Learned estimates of DFT results (not calculations)

monoclinic Ti6FePd (C2/m) by ML-r2SCAN → estimated band gap 0.0 eV
amorphous H67Zr33 oxide by ML-r2SCAN+rVV10 (remark: a learned potential made the glass) → density 4.4 g/cm³
amorphous Se-Zr-S (31 at.% Zr and 8 at.% S, balance Se) by ML-r2SCAN+rVV10 (remark: a learned potential made the glass) → density 5.0 g/cm³
orthorhombic CuGaZrS3 (Cmcm) by ML-r2SCAN+rVV10 (remark: without LO-TO splitting) → highest zone-center phonon frequency 340 cm-1
Rb2ZrTe3 (P21/c) by ML-r2SCAN+rVV10 → mean lattice thermal conductivity with one isotope of each element at 300 K by the Boltzmann equation in r2SCAN 0.4 W/(m K)
amorphous Ge45Se44S11 by ML-r2SCAN (remark: a learned potential made the glass) → static dielectric constant 17
Ga3In2 (R3m) by ML-r2SCAN+rVV10 → plasma frequency 8.9 eV
HgLaAlO4 (Pnma) by ML-r2SCAN → static dielectric constant 14
cubic PaRu3N (Pm-3m) by ML-r2SCAN+rVV10 → shear modulus 126 GPa
monoclinic Ga2AlCrSe6 (C2/c) by ML-r2SCAN+rVV10 → mean lattice thermal conductivity with one isotope of each element at 300 K by the Boltzmann equation in r2SCAN 4 W/(m K)
orthorhombic CoNi14Pt (Amm2) by ML-PBEsol → phonon-limited resistivity at 300 K 3.8 μΩ cm
triclinic Ag2HgGeTeS3 (P1) by ML-r2SCAN → formation energy -0.2 eV/atom
Ir5Ge3 (P63/mcm) by ML-r2SCAN → plasma frequency 2.9 eV
Ba4La3YNi8Ge8 (P3m1) by ML-r2SCAN → formation energy -0.6 eV/atom
Cs2In2B2P4O16(OLi)2 (P-1) by ML-r2SCAN → mean electron effective mass 0.6 m_e
rhombohedral LaWN3 (R3c), neutral missing N atom (V_{N}), N-rich by ML-r2SCAN → formation energy 2.0 eV
triclinic GaSi7Pt28 (P-1) by ML-r2SCAN+rVV10 (remark: without LO-TO splitting) → highest zone-center phonon frequency 388 cm-1
SiPSe homobilayer by ML-r2SCAN+rVV10 (remark: this method failed a lab check) → work of separation 0.25 J/m²
Y2Pd3In5 (Cmc21) by ML-r2SCAN → plasma frequency 3.4 eV
monoclinic Y2ZnRhO6 (P2_1/c) by ML-r2SCAN → shear modulus 65 GPa
R-3m TlBiTe2(01-12) on C2/m As2Te3(201) by ML-r2SCAN+rVV10 with HSE06 band edges → valence offset (film less substrate) 0.2 eV
half-Heusler YPtSb(110)/rhombohedral NdAlO3(10-14) heterointerface by ML-r2SCAN+rVV10 with HSE06 band edges (remark: 4f levels left out) → valence offset (film less substrate) 4.2 eV
amorphous yttrium aluminum silicon oxide (Y0.42Al0.31Si0.27O1.635) by ML-r2SCAN (remark: a learned potential made the glass) → formation energy -3.4 eV/atom
amorphous SiMgBON (23 at.% Si, 16.9 at.% Mg, 3.5 at.% B, 34 at.% O and 22.7 at.% N) by ML-r2SCAN (remark: a learned potential made the glass) → static dielectric constant 8
orthorhombic NaBaGe2 (Pnma), (001) facet by ML-r2SCAN → work function 2.5 eV
monoclinic K3YSb2Se6 (C2/m) by ML-r2SCAN+rVV10 → estimated band gap 1.7 eV
orthorhombic EuGd3S4 (Pmmm) by ML-r2SCAN → estimated band gap 0.0 eV
GdYInHf3O3 (C2/m), (101) surface by ML-r2SCAN → work function 3.4 eV
hexagonal LaPt2Co (P6_3/mmc), (10-13) facet by an ML model of the study of adsorption in HSE06+D4 (starting from r2SCAN's structures) → adsorption energy of S by HSE06+D4 -2.7 eV
Ba0.5Pb0.5ZrO3/BaHf0.5Sn0.5O3 heterojunction (substrate: Ba0.5Pb0.5Hf0.5Ti0.5O3(001)) by an ML model of a dielectric-dependent hybrid + spin-orbit coupling (remark: this method failed a lab check) → electron barrier from the first layer into the second 1.7 eV
amorphous Se-Ge-As (29 at.% Ge and 21 at.% As, balance Se) by ML-r2SCAN+D3 (remark: a learned potential made the glass) → estimated gap without tail states 1.5 eV
monoclinic Ru4C (P2/m), (100) facet by ML-r2SCAN → work function 5.0 eV